## Y3Ni2Sn9Ge3C (Cmmm)
ML-r²SCAN results
plasma frequency: 3.49 eV

## Cu$_{5}$AuAs (Cmmm)
ML-r²SCAN results
plasma frequency: 5.74 eV

## La$_{4}$RuPt (C2/c)
ML-r²SCAN results
plasma frequency: 2.21 eV

## Ti$_{4}$RuGe (Pm)
ML-r²SCAN results
plasma frequency: 2.18 eV